According to ML-r2SCAN, PbRuY (P4/nmm, #129) has a bulk modulus B of 81 GPa.
At the ML-r2SCAN+U level, CrCsF6Pb (P-1, #2) shows a bulk modulus B of 35 GPa.
According to ML-r2SCAN, AuIn4NiRu2Si4 (I4/mmm, #139) has a bulk modulus B of 123 GPa.
According to ML-r2SCAN, Ge6HfMn4 (I-42m, #121) has a bulk modulus B of 89 GPa.
According to ML-r2SCAN, LaPdZn2 (Cmcm, #63) has a bulk modulus B of 79 GPa.
At the ML-r2SCAN+rVV10 level, Ga2IrPSb2Sn2Te2 (I-4m2, #119) shows a bulk modulus B of 68 GPa.
According to ML-r2SCAN+rVV10, ordered Mg0.125Zn0.875S (F-43m, #216) has a bulk modulus B of 78 GPa.
At the ML-r2SCAN level, NaWO2(PO4) (P21/c) shows a bulk modulus B of 54 GPa.
At the ML-r2SCAN level, Ag15Al4Mg4Pd45Sb12 (R-3, #148) shows a bulk modulus B of 133 GPa.
According to ML-r2SCAN+rVV10, GeLiTe2 (P2/m, #10) has a bulk modulus B of 25 GPa.
At the ML-r2SCAN+rVV10 level, KSe2Y (R-3m, #166) shows a bulk modulus B of 42 GPa.
At the ML-r2SCAN+rVV10 level, yttrium titanium tantalum oxide (YTiTaO6) (Pna2_1, #33) shows a bulk modulus B of 192 GPa.
At the ML-r2SCAN level, AgAlBCuS4 (Pc, #7) shows a bulk modulus B of 90 GPa.
At the ML-r2SCAN level, Mn2V13 (P-1, #2) shows a bulk modulus B of 148 GPa.
At the ML-r2SCAN level, Co3O7ScSi (P2_1, #4) shows a bulk modulus B of 150 GPa.
According to ML-r2SCAN, GeS3Te2Y6 (C2/m, #12) has a bulk modulus B of 78 GPa.